Calculated results with some random noise added

## wurtzite GaN [P63mc], Sc occupying one Ga site and an empty N lattice site on neighbouring sites
approximate HSE06 results
pair binding energy for a Fermi level at mid-gap: 0.29 eV

## zinc-blende SiGe, interstitial F next to interstitial O, an ordered alloy
approximate HSE06 results
remark: F_i(+1) can rearrange into a lower defect; F_i can rearrange into a lower defect
binding energy at E_F = the valence band's top: 0.46 eV

## monoclinic ZrO2, substitutional Hf on the Zr site adjacent to the C_O substitutional defect
approximate HSE06 results
energy lowering upon pairing, C_O(-2) + Hf_Zr(0) → C_O–Hf_Zr(-2): 0.05 eV

## C [Fd-3m], nearest-neighbour configuration of the Ge_C substitutional defect and Si at a site normally held by C
approximate HSE06 results
binding energy associated with Ge_C(0) + Si_C(0) → Ge_C–Si_C(0): -2.39 eV